Estimates from a network trained on simulations for known or invented materials (not simulated directly):

| crystal | theory | remark | formation energy [eV per atom] |
|---|---|---|---|
| Se-Ge-As glass (29 at.% Ge and 18 at.% As, balance Se) | ML-r²SCAN+rVV10 | a learned potential made the glass | -0.11 |
| amorphous Si61P20La19 oxide | ML-r²SCAN+rVV10 | a learned potential made the glass | -3.01 |
| tantalum zinc phosphorus oxide glass (Ta0.45Zn0.36P0.19O1.96) | ML-r²SCAN+rVV10 | a learned potential made the glass | -2.58 |
| amorphous Sn87Zn13 oxide | ML-r²SCAN+rVV10 | a learned potential made the glass | -1.72 |